Learned estimates of DFT results for real and hypothetical materials (not first-principles results)

crystal & method & remark & Young modulus [GPa] \\
\hline
B$_{0.62}$H$_{0.21}$Si$_{0.17}$ glass (mass density 1.896 g cm⁻³) & ML-r²SCAN+rVV10 & a learned potential made the glass & 123 \\